Learned estimates of DFT results for known or invented materials (not calculations):

When Ir2BeSn (Fm-3m) is calculated with ML-r²SCAN, the predicted bandgap energy is 0.0 eV.